Estimates for ideal, clean interfaces

Task: estimate the surrogate r²SCAN+rVV10 result for Ti3SiC2(0001) grown on Zr5Al3C(10-10).
Answer: work of separation (WoS) 3.5 J/m^2

Task: estimate the surrogate r²SCAN+rVV10 result for TiW(111) [bcc (111)] grown on MoB2(10-14).
Answer: work of separation (WoS) 4.4 J/m^2

Q: What does surrogate r²SCAN+rVV10 give for SrTl(100) grown on CdAs2(100) (remark: this method failed a lab check: work of separation)?
A: The work of separation (WoS) is 1.63 J/m^2.

Task: estimate the surrogate r²SCAN+rVV10 result for Ti3AlC(110) grown on Ta(111).
Answer: work of separation (WoS) 5.08 J/m^2